Estimated by a model fitted to DFT

Within ML-r2SCAN+rVV10, Nb₅Se₄ (100)/YB₆ (110) is found to have a work of separation of 1.15 J/m². Within ML-r2SCAN+rVV10, the Pt-terminated PtCoO₂ (0001)–Al (001) interface (remark: this method has passed no lab check, and failed one on pairs that react) is found to have a work of separation of 5.99 J/m². Within ML-r2SCAN+rVV10, Immm CsO(010) on P21/m ZrS3(001) is found to have a work of separation of 0.43 J/m². Sr₂TiO₄ (001)/ZnGeAs₂ (100) was studied in ML-r2SCAN+rVV10, where its work of separation equals 1.08 J/m².